{"compound": "Na1 P2 S6 Sc1", "space_group": "No. 43", "system": "(1 1 3) face", "method": "an ML model of the study of adsorption in HSE06+D4 (starting from r²SCAN's structures)", "E_ads of NH3 (HSE06+D4) [eV]": -1.31}
{"compound": "Li4Pt3Zn2 intermetallic", "space_group": "No. 66", "method": "ML-r²SCAN+rVV10", "predicted band-gap energy [eV]": 0.00}
{"compound": "amorphous AlBN2 on GaN", "method": "ML-r²SCAN with hybrid band edges", "remark": "a learned potential made the glass; this method failed a lab check", "conduction band offset (AlBN2 relative to GaN) [eV]": 1.93}
{"compound": "Os(0001) on Sr-ended SrZrO3(101) (orthorhombic perovskite structure)", "method": "ML-r²SCAN+rVV10 with HSE06 band edges", "n-type Schottky barrier height [eV]": 2.15}
{"compound": "V9Ni4Te18", "space_group": "P-3", "method": "ML-HSE06", "predicted band-gap energy [eV]": 0.00}
{"compound": "tin in aluminum at 900 K", "method": "ML-r2SCAN", "grain boundary segregation free energy [eV]": -0.64}
{"compound": "ZrI3", "space_group": "P21/m", "system": "O on I's site", "method": "ML-HSE06", "remark": "further charges may be stable", "(+/0) charge transition level above the VBM [eV]": 0.25}
{"compound": "Ba1 Li6 S31 Ta4 Zr21", "space_group": "No. 99", "method": "ML-r2SCAN", "rigidity modulus [GPa]": 64}
{"compound": "ordered GeAs0.5P0.5", "space_group": "No. 186", "method": "ML-r²SCAN+rVV10", "rigidity modulus [GPa]": 27.4}
{"compound": "amorphous Sb48Ge32Ga20", "method": "ML-r2SCAN", "remark": "a learned potential made the glass", "low-frequency dielectric constant": 25.5}
{"compound": "amorphous Nb51Ag22S27", "method": "ML-r2SCAN", "remark": "a learned potential made the glass", "low-frequency dielectric constant": 19.9}
{"compound": "dilead trioxide", "space_group": "No. 62", "system": "antisite lead on the oxygen sublattice (Pb(O))", "method": "ML-r²SCAN with HSE06 band edges", "remark": "further charges may be stable", "(+/0) charge transition level above the VBM [eV]": 1.23}